Within ML-r2SCAN meta-GGA, La2LiInN (P4/mmm) is found to have a K/μ of 1.81.
LaTl (Pm-3m) was studied in ML-r2SCAN meta-GGA, where its K/μ equals 2.92.
Cs2Ca3(SO4)4 (P21/c) was studied in ML-r2SCAN meta-GGA, where its K/μ equals 1.76.
Within ML-r2SCAN meta-GGA, Bi6CrO12 (P3m1) is found to have a K/μ of 2.49.